Estimated by a model fitted to DFT

According to ML-r²SCAN, Reᵢ migration in diamond-cubic Si (Fd3̄m) (neutral charge state) has a migration barrier of 1.52 eV. According to ML-estimated HSE06, vacancy-assisted diffusion of substitutional Li on C sites in diamond-cubic C (Fd3̄m) (2- charge state) has a migration barrier of 6.73 eV. According to estimated r²SCAN, Cᵢ migration in rutile GeO₂ (P4₂/mnm) (2+ charge state) has a migration barrier of 1.73 eV. According to estimated r²SCAN, Reᵢ migration in zinc-blende CdTe (F4̄3m) (1+ charge state) has a migration barrier of 0.91 eV. According to ML-estimated r²SCAN, Cuᵢ migration in θ-Al₂O₃ (C2/m) (2+ charge state) has a migration barrier of 0.33 eV. At the estimated r²SCAN level, Sbᵢ migration in β-Si₃N₄ (P6₃/m) (1- charge state) shows a migration barrier of 0.34 eV. At the estimated HSE06 level, Pdᵢ migration in tetragonal SnO (P4/nmm) (2+ charge state) shows a migration barrier of 0.94 eV. According to ML-estimated r²SCAN, vacancy-assisted diffusion of substitutional W on Zn sites in zinc-blende ZnTe (F4̄3m) (2+ charge state) has a migration barrier of 1.85 eV.